Learned estimates of DFT results for real and hypothetical materials

Mn<sub>3</sub>GaFe<sub>2</sub>Pt<sub>3</sub> (C222, no. 21) by ML-DFT (r2SCAN) -> predicted band gap 0.0 eV